melt-quenched amorphous Si20.6Ti7.1Ca5.7B2.1O64.4 by ML-r2SCAN+rVV10 (remark: a learned potential made the glass) -> Young's modulus 66 GPa
Fm-3m Cu(110) on Pbcn MgTe2O5(010) by ML-r2SCAN+rVV10 with HSE06 band edges (remark: this method failed a lab check) -> electron barrier 1.44 eV
melt-quenched amorphous Ta15.5Al12.8Hf4.6O67.1 by ML-r2SCAN+rVV10 (remark: a learned potential made the glass) -> density 6.63 g/cm³
BaAgP (10-12) [P63/mmc] on a BaMg2Sb2 (0001) [P-3m1] substrate by ML-r2SCAN+rVV10 with HSE06 band edges -> valence offset (film less substrate) 0.54 eV
Al2MgSe4 [P213] by ML-hybrid DFT (HSE06) -> electronic permittivity 4.96
Tl2Pt3Ta2O12 [C2/m] by ML-r2SCAN+rVV10 -> shear modulus 41.0 GPa
La4Y3TiSe6 [I-42m] by ML-r2SCAN+rVV10 -> plasma frequency 2.33 eV
Al11RhBa [C2/m] by ML-DFT (r2SCAN) -> bulk modulus 83 GPa